Values estimated by a neural network for materials that may not exist (not simulated directly)

1. Rb₇InTe₄ in R-3m, No. 166, neutral rubidium vacancy defect, Rb-rich regime: ML-r²SCAN+rVV10 defect formation energy 1.9 eV